These calculated values have been blurred a little, so none is exact

| Formula | System | Functional | Pair binding energy at total charge 0 [eV] |
|---|---|---|---|
| wurtzite GaN | Be on Ga's site next to Ge on Ga's site | approximate HSE06 | 0.9 |